Task: estimate the ML-r2SCAN result for a neutral vacancy on the sulfur sublattice in KAlP2S6 (Fdd2) (S-rich limit).
Answer: defect formation energy 1.06 eV

Q: What does ML-r2SCAN with hybrid band edges give for an amorphous Mg2P2O7 gate dielectric on Ga2AsP (remark: a learned potential made the glass; this method failed a lab check)?
A: The conduction band offset (CBO, Mg2P2O7 relative to Ga2AsP) is 3.18 eV.